compound & space group & case & theory & remark & result \\
\hline
ZnAu$_5$ & Pm-3m, No. 221 & - & ML-r2SCAN & - & bulk resistivity at room temperature 8.3 μΩ·cm \\
amorphous Pb64Fe36 oxide & - & - & ML-r2SCAN & a learned potential made the glass & static dielectric constant ε$_0$ 18.9 \\
Tl(0001) contact to ML ZrSe$_2$ & - & - & ML-r²SCAN+rVV10 & - & ideal work of separation (unrelaxed) 0.62 J/m^2 \\
TiMg$_2$Ba$_7$S$_{11}$ & R-3, No. 148 & - & ML-r2SCAN & - & predicted band gap 1.51 eV \\
Mn$_2$Se$_3$S & P-3m1, No. 164 & - & ML-r²SCAN+rVV10 & without LO-TO splitting & highest optical phonon frequency at Γ 325 1/cm \\
Y2HfZrTa2Al12 & P4/mmm & (110) surface & ML-r2SCAN & - & work function Φ 4.06 eV \\
Zn$_3$Nb$_3$C & Fd-3m, No. 227 & - & ML-r2SCAN & - & shear modulus G 118 GPa \\
W$_4$Ru$_2$Re$_2$O$_{21}$ & I-4m2, No. 119 & - & ML-r²SCAN+U+rVV10 & - & compression modulus 132 GPa \\
CuZn(110) on a wurtzite-structured AlN(10−10) substrate & - & - & ML-r²SCAN+rVV10 with HSE06 band edges & - & n-type Schottky barrier 3.08 eV \\
PtBe$_2$Se$_3$ & P4$_2$/mmc, No. 131 & - & ML-r2SCAN & - & compression modulus 88 GPa \\
Li6AlGaF12 & P21/c & - & ML-r²SCAN+rVV10 & - & compression modulus 69 GPa \\
(001)-oriented FeKAs surface & P4/nmm, No. 129 & from the bulk band edges & ML-HSE06 & - & ionization potential 2.07 eV \\
MoGaO$_4$ & P2$_1$/c, No. 14 & - & ML-HSE06 & - & ion-clamped dielectric constant 5.98 \\
ScOF & P21/c & - & ML-r2SCAN & - & average electron effective mass 4.3 m_e \\
PdIr$_9$AgGa$_6$Ca$_4$ & Imma, No. 74 & - & ML-r2SCAN & - & compression modulus 155 GPa \\
SbAs$_3$ & R3m, No. 160 & - & ML-HSE06 & - & predicted band gap 0.00 eV \\
Sb(0001) on a ζ-Fe2N-structured V$_2$C(111) substrate & - & - & ML-r²SCAN+rVV10 & this method failed a lab check & interface separation energy 1.96 J/m^2 \\
amorphous Be0.9Zr0.1O1.1 on 4H-SiC & - & - & ML-r²SCAN with hybrid band edges & a learned potential made the glass; this method failed a lab check & electron injection barrier 1.67 eV \\
tetragonal Ba$_2$ZrO$_4$(110)/orthorhombic PtGe(011) & - & - & ML-r²SCAN+rVV10 & this method failed a lab check & work of separation per unit area 1.22 J/m^2 \\
Sc4Os6AlSi & P-3m1 & - & ML-r2SCAN & - & compression modulus 212 GPa \\
(10-10)-oriented Zn$_9$Rh$_2$Tc surface & P6$_3$/mmc, No. 194 & - & ML-RPBE & - & hydrogen adsorption energy calculated with the RPBE functional -0.30 eV \\
HgCu$_2$GeTe$_2$Se$_2$ & Fmm2, No. 42 & - & ML-r2SCAN & - & ΔH$_f$ -0.20 eV atom⁻¹ \\
(101)-oriented Mn$_2$Sr$_2$OS$_2$F$_2$ surface & I4/mmm, No. 139 & - & ML-r2SCAN & - & surface energy γ 0.74 J/m^2 \\
(30-31)-oriented Cd$_3$Co$_2$La surface & P6/mmm, No. 191 & - & ML-r2SCAN & - & surface energy γ 0.99 J/m^2 \\